Surrogate-model predictions (not first-principles results).

We ran ML-r2SCAN on a-Si₀.₇₅Al₀.₂₅O₁.₆₁N₀.₁₈ (remark: a learned potential made the glass) and found that its predicted gap with tail states is 4.21 eV.

When amorphous La49Si45Mg6 oxide is calculated with ML-r2SCAN (remark: a learned potential made the glass), the predicted gap with tail states is 4.51 eV.

We ran ML-r2SCAN on amorphous Ti42As31Y27 oxide (remark: a learned potential made the glass) and found that its predicted gap with tail states is 3.19 eV.

We ran ML-r2SCAN on amorphous Ta42Al37Si21 oxide (remark: a learned potential made the glass) and found that its predicted gap with tail states is 3.76 eV.

When a-Al₂O₃–SiO₂ (40.8 mol% Al₂O₃, 59.2 mol% SiO₂) is calculated with ML-r2SCAN (remark: a learned potential made the glass), the predicted gap with tail states is 4.48 eV.

We ran ML-r2SCAN on Si0.97Ti0.03O1.66N0.226 glass (remark: a learned potential made the glass) and found that its predicted gap with tail states is 2.90 eV.

When amorphous As76Al24 oxynitride with 26% N is calculated with ML-r2SCAN (remark: a learned potential made the glass), the predicted gap with tail states is 2.69 eV.

When a-Si₀.₆₅Al₀.₂₄Ta₀.₁₁O₁.₆₁N₀.₂₂ is calculated with ML-r2SCAN (remark: a learned potential made the glass), the predicted gap with tail states is 3.21 eV.